ML-DFT-r2SCAN gives Zr4Sr2In5 (P2/m) a plasma frequency of 2.34 eV.
ML-DFT-r2SCAN gives Tl and Cu on each other's sites in TlCu4Te3 (P4/mmm) (charge: 0) a formation energy of a close antisite pair of 1.26 eV.
ML-r2SCAN+U gives Gd6Mg16O25 (C2/m) a predicted VBM–CBM gap of 3.90 eV.
ML-DFT-PBEsol gives Ti5C4O2 (C2/m) a modulus of elasticity in shear of 147 GPa.
ML-DFT-HSE06 gives Mg4VO5 (I4/m) a predicted VBM–CBM gap of 3.16 eV.
ML-r2SCAN+rVV10 with HSE06 band edges gives Rh(111) on top of PbWO4(101) an n-type Schottky barrier of 2.17 eV.
ML-DFT-r2SCAN predicts that the (10-10) surface of YRhZn (P-62m) has a work function φ of 3.20 eV.
ML-DFT-r2SCAN predicts that amorphous Pt70Ir23Ca7 (at.%) (remark: a learned potential made the glass) has a density ρ of 14.50 g/cm³.
ML-r2SCAN+rVV10 gives Fm-3m SrF2(111) grown on Pm-3m CsCl(110) (remark: this method failed a lab check) an interface separation energy of 0.33 J m-2.
an ML model of the study of a defect (r2SCAN+rVV10, against HSE06's band edges, with one trapped carrier's self-interaction removed) gives C on As's site in Ca3GaAs3 (Pnma) (remark: further charges may be stable) a ΔHf of the defect at EF = E_VBM + Eg/2 in its most favorable growth limit of 2.43 eV.
ML-DFT-r2SCAN predicts that Zn6Fe9Co6Ni2Ir9 (Pmmm) has a plasma frequency of 4.02 eV.
ML-DFT-r2SCAN predicts that a v_Ti^0 center in Ti5S8 (C2/m) (Ti-rich limit) has an energy of formation of 3.36 eV.